ML estimates (not simulated directly)

Calculations on a (101)-oriented surface of Ca2AgZn [No. 123] with ML-r2SCAN yield an electron work function of 2.87 eV. With ML-r2SCAN+U, we obtain for Ac4Co3GaO12 [No. 2] a CBM effective mass of 1.30 m_0. With ML-r2SCAN on a learned potential's paths, we obtain for S vacancy (V_S) diffusion in Rh3Sn2S2 [No. 166] (path: the easiest) an activation energy for migration of 1.98 eV. Calculations on Tl (0001) bonded to LaOCl (001) (matlockite structure) with ML-r2SCAN+rVV10 (remark: this method failed a lab check) yield a work of separation W_sep of 0.29 J/m2. With ML-r2SCAN, we obtain for a SrVO3 contact on GaSb (110) an interfacial energy γ of -0.27 J/m2. Calculations on Pm-3m RuAl (100) grown on P63/mmc PtSb (10-10) with ML-r2SCAN+rVV10 (remark: this method failed a lab check) yield a work of separation W_sep of 3.53 J/m2. Calculations on LaU3Zn5Co2Au12 [No. 166] with ML-r2SCAN yield an estimated Eg of 0.00 eV. With ML-r2SCAN+rVV10, we obtain for Cs2NaAlP2 [No. 72] a compression modulus of 25.6 GPa.